| formula | space group | method | result |
|---|---|---|---|
| TiNi6Zn5 | Cmmm | ML-DFT (r2SCAN) | resistivity times mean free path along best axis 8 ×10⁻¹⁶ Ω m² |
| rhombohedral AgZrS2 | #166 | ML-r2SCAN+rVV10 | highest phonon frequency 369 cm-1 |